Estimates for ideal, clean interfaces

Within ML-predicted r2SCAN+rVV10, an orthorhombic SrSnO3(001)/cubic BaO(100) junction is found to have a work of separation per unit area of 0.7 J/m².
Ti(0001) on PdSi(111) (MnP structure) was studied in ML-predicted r2SCAN+rVV10 (remark: this method has passed no lab check, and failed one on pairs that react), where its interface separation energy equals 4.1 J/m².
Within ML-predicted r2SCAN+rVV10, a cubic Rb2PbCl6(110)/columbite CaNb2O6(010) junction is found to have a work of separation per unit area of 0.3 J/m².
a rhombohedral Te4O9(0001)/cubic CdTe(111)B junction was studied in ML-predicted r2SCAN+rVV10, where its work of separation per unit area equals 0.5 J/m².